Machine-learning estimates, not calculations

estimated DFT-HSE06 run on rutile TiO2 [P42/mnm], Fe on Ti's site next to interstitial Cl finished: binding energy (positive if they attract) (between neutral defects) = 1.48 eV
ML-estimated DFT-HSE06 run on c-In₂O₃, pair made of a substitutional As impurity at the O site and a substitutional Zn impurity at the In site finished: binding energy (positive if they attract) (As_O(+5) + Zn_In(0) → As_O–Zn_In(+5)) = 2.81 eV
estimated DFT-HSE06 run on wurtzite GaN [P63mc], Ti on Ga's site next to Y on Ga's site finished: binding energy (positive if they attract) (Ti_Ga(+1) + Y_Ga(0) → Ti_Ga–Y_Ga(+1)) = 0.17 eV
estimated DFT-HSE06 run on 2H-MoS₂ [No. 194], pair made of a substitutional B impurity at the Mo site and the Ni interstitial finished: binding energy (positive if they attract) (Fermi level at the valence band's top) = 1.04 eV